Estimates, from a fitted model

compound | ML-estimated band gap [eV]
TbBi1.9Sc0.1IO4, 2.04
In₁₁.₉Sc₀.₁NO₂₀, 3.50
Zn3Si2P6O22, 7.05
CsIn₀.₉₉Ru₀.₀₁Br₄, 3.39
Zr0.002Zn1.06Cu2.07Si0.098Ge0.86Se4, 1.44
Ca5Ga2P0.36As5.64, 0.88
Sr₃YCrO₆, 2.95
Cd₀.₁S₀.₇Al₀.₃P₀.₉, 2.01
FeAl2Se4, 1.93
GdNb₃Se₆, 0.50
GaP2Se6Tl, 2.13
Ba₂Nd₂Se₅, 2.13
Mg2BeI2Br4, 5.43
CaLa2WO7, 3.59
Na₂CdS₂, 2.85
Na0.2Sr0.8CuSF, 2.89
Pb₂S₂F, 1.56
Zn0.9682Cd0.0618Cu1.99Sn0.99Se4, 1.02
Al₀.₇₉Ga₃.₂₁Bi₂O₉, 2.92
RbSc(SO3)2, 5.47
RbSc(TeO₃)₂, 3.92
Hg2C2O3Br4, 3.28
Ti(WSe₄)₂, 0.75
Sb₂Se₂.₆₈S₀.₃₂, 1.18
NaScGeS4, 2.52
BaInSe₃, 2.05
Sr3ZnTeS6, 2.42
Fe₀.₁₇Ge₀.₈₅Si₀.₁₅Se₂, 1.59
Mg₁₁SbAs₃N₆, 1.54
Sn₀.₅Ge₀.₅Se, 0.95
Tb₂TiMnO₆ (P2₁/c), 1.97
Bi₃AsSe₂O₁₁, 3.54